Formula, Space group, System, Method, Remark, Result
C1 N2 Sr1, R-3m, (01-12) surface plane, ML-r2SCAN, -, ionization potential (IP) 4.48 eV
bilayer Zr2AsTe2, -, -, ML-r2SCAN+rVV10, this method failed a lab check, work of adhesion (Wad) 0.359 J/m^2
ZnAl2S4 (111) contacted by BaAg5 (0001), -, -, ML-r2SCAN+rVV10 with HSE06 band edges, this method failed a lab check, electron injection barrier 1.08 eV
a-SiO2 with a Pt3Tl overlayer, -, -, ML-r2SCAN, a learned potential made the glass, unrelaxed interfacial separation energy per unit area 0.17 J/m^2
Mg2 Ni1 O6 Sb1, I-42d, -, ML-r2SCAN+U, -, average electron effective mass 2.72 m0
Ag (110)/1L SnSe2 junction, -, -, ML-r2SCAN+rVV10 with HSE06 band edges, this method failed a lab check, electron injection barrier 0.02 eV
Ca2ZnN2 (110) contacted by Ru (0001), -, -, ML-r2SCAN+rVV10 with HSE06 band edges, this method failed a lab check, electron injection barrier 0.13 eV
Si1 Sn1 Te3, R-3, "neutral V_Sn defect, Sn-rich", ML-r2SCAN+rVV10, -, defect formation energy 1.29 eV
ZnTe (110)/YGa interface, -, -, ML-r2SCAN, -, areal energy density of the interface -0.62 J/m^2
C2 F7 Ho3 O7 Te1, P-6m2, -, ML-r2SCAN, -, r2SCAN-calculated ε_inf 2.90
Ag2BaSnS4 (001) contacted by LaTe (100), -, -, ML-r2SCAN+rVV10 with HSE06 band edges, this method failed a lab check, electron injection barrier 0.20 eV
Cs4 O4 Pb1, P2_1/c, (001) surface plane, ML-r2SCAN+rVV10, -, E_surf 0.35 J/m^2
O12 Rh10 Se8 Zn5, P2_1/c, -, ML-r2SCAN+rVV10, -, formation enthalpy -0.95 eV per atom
Cd2 Mg13 Ni3 O21 Zn3, Cm, -, ML-r2SCAN+U, -, bulk modulus 171 GPa
Ge1 S1, Pnma, -, ML-HSE06+D3, -, estimated band gap 1.62 eV
K3 Na1 O8 S2, P-3m1, "(0001) surface plane, from the bulk band edges", ML-r2SCAN, -, ionization potential (IP) 5.47 eV